crystal; symmetry; functional; enthalpy of formation [eV atom⁻¹]
Mg16Nb25Au24; I-4; ML-r²SCAN+rVV10; -0.29